Q: What does ML-DFT-r2SCAN give for Cs2ScHfO3N (P21/m)?
A: The vibrational free energy at 1000 K is -325 meV per atom.

Q: What does ML-r²SCAN+rVV10 shifted to the HSE06 gap give for monoclinic P₂Sn₃Te₈ (C2/m, no. 12)?
A: The refractive index n (λ = 589 nm) is 3.8.

Q: What does ML-DFT-r2SCAN give for tetragonal ordered TaHf₀.₅Ti₀.₅ (P4/mmm, no. 123)?
A: The average sound speed v_avg is 2.2 km/s.

Task: estimate the ML-DFT-r2SCAN result for orthorhombic titanium manganese platinum antimonide (Ti₃Mn₂PtSb₃) (Imm2, no. 44).
Answer: energy gain of the FM state over the most stable alternative spin configuration -1 meV per magnetic atom

Task: estimate the ML-DFT-r2SCAN result for rhombohedral strontium scandium platinum antimonide (Sr₂ScPt₃Sb₄) (R3m, no. 160).
Answer: average imaginary part of the interband relative permittivity (800–2500 nm) 16

Q: What does ML-r²SCAN+rVV10 give for the (1 0 -1) face of monoclinic ZrSeS (P2₁/m, no. 11) (from the bulk band edges)?
A: The CBM depth below vacuum is 5.2 eV.

Q: What does ML-r²SCAN+rVV10 give for orthorhombic LaTeCl (Pnma, no. 62)?
A: The ZPE is 24 meV per atom.

Q: What does ML-r²SCAN+U give for triclinic V₇Sb₃O₂₄ (P1, no. 1)?
A: The energy gain of the FM state over the most stable alternative spin configuration is -1 meV per magnetic atom.

Task: estimate the ML-DFT-r2SCAN result for Cr2NbCu (P4/mmm).
Answer: Debye characteristic temperature 413 K

Task: estimate the ML-DFT-r2SCAN result for YGa3N4 (I4/mmm).
Answer: elastic constant C33 317 GPa

Task: estimate the ML-DFT-r2SCAN result for hexagonal scandium copper aluminum germanide (Sc₃CuAl₃Ge₂) (P-62m, no. 189).
Answer: R at λ = 550 nm 53 %

Q: What does ML-DFT-r2SCAN give for monoclinic yttrium hafnium oxide (Y₂HfO₅) (P2₁/c, no. 14)?
A: The predicted slope of E_g versus the natural logarithm of volume is -0.9 eV.

Task: estimate the ML-DFT-r2SCAN result for a neutral zinc vacancy in orthorhombic IGZO (Cmcm, no. 63) (Zn-rich conditions).
Answer: defect formation energy (no ionic relaxation) 7 eV

Task: estimate the ML-DFT-r2SCAN result for rhombohedral calcium iridium zinc boride (Ca₂Ir₆ZnB) (R-3m, no. 166).
Answer: interband part of Im ε(ω) at a photon energy of 5 eV 5.9

Q: What does ML-DFT-r2SCAN give for monoclinic magnesium zirconium phosphide (MgZr₅P₆) (P2₁, no. 4)?
A: The D(E_F) is 0.36 per eV per atom.

Task: estimate the ML-DFT-r2SCAN result for cubic yttrium cobalt nitride (YCo₃N) (Pm-3m, no. 221).
Answer: maximum on-site magnetic moment 1.4 μB

Task: estimate the ML-r²SCAN+rVV10 result for Ba2InO (Cmcm).
Answer: interband part of Im ε(ω) at a photon energy of 5 eV 3.9

Q: What does ML-r²SCAN+U give for hexagonal aluminum oxide (Al₁₄O₁₅) (P6₁22, no. 178)?
A: The mean vibrational frequency is 458 1/cm.

Q: What does ML-DFT-r2SCAN give for CaOsRhAs2 (P4/nmm)?
A: The interband part of Im ε(ω) at a photon energy of 5 eV is 7.3.

Task: estimate the ML-r²SCAN+rVV10 result for a neutral aluminum vacancy in tetragonal strontium gallium aluminum sulfide (SrGaAlS₄) (P4/nbm, no. 125) (Al-rich conditions).
Answer: defect formation energy (no ionic relaxation) 7 eV

Q: What does ML-r²SCAN and HSE06 give for tetragonal SiHBr (P4/nmm, no. 129)?
A: The reflectivity below the band gap is 0.12.

Task: estimate the ML-DFT-r2SCAN result for hexagonal La₂Ni₇Al₁₂ intermetallic (P-6, no. 174).
Answer: unscreened intraband plasma energy 3.1 eV

Q: What does ML-DFT-r2SCAN give for MgNiAuAl (F-43m)?
A: The cell volume per atom is 14 Å^3/atom.

Task: estimate the ML-DFT-r2SCAN result for orthorhombic Sr₂Ir₅Zn₄ intermetallic (Fmmm, no. 69).
Answer: Im(ε) at 633 nm 18